Estimates, from a fitted model

Columns: ML-estimated dielectric constant; ML-estimated band gap [eV]; ML-estimated volume per atom [Å³]; ML-estimated thermal conductivity k [W m⁻¹ K⁻¹]; ML-estimated Debye temperature [K]
BrCaCl 6.6 6.9 30 1.80 210
Zn3In2P4 17.7 1.3 21 3.38 310
Li0.2975K0.0525CoO2 (#166) 11.9 1.2 10.5 5.6 420
BaCa2Hf2O7 27.1 5.4 14.2 2.31 480
Ca2PH 15.1 1.8 21 3.67 410
GdGeTaO6 21.7 4.6 12.3 3.51 440
Rb2Sr6Nb3Al3O19 18.6 4.0 13.3 2.05 480
Ba0.1K0.9SbO3 (#221) 14.9 3.4 14.0 4.99 510
Sr4PrNd3O10 22.9 4.7 16.5 1.07 380
Rb2Zn3Te4O12 8.9 4.0 17.7 1.09 230
Sr4P6O19 7.2 7.7 13.5 2.03 430
BiSbTeO2 132 0.60 20 1.25 230
NaKWO4 5.8 5.2 16.5 1.75 280
SrCs2Nb2S7 21.4 1.7 29 0.59 190
Ca4V2O9 9.9 3.1 13.9 3.70 480
FeZr(GeH3)3 17.0 2.3 10.7 2.78 350